| compound | method | remark | electron barrier from the first layer into the second [eV] |
|---|---|---|---|
| Si1−xGex (x = 0.03125)/Zn interface, coherently strained to (001)-oriented Si | ML-HSE06+SOC | this method failed a lab check | 0.27 |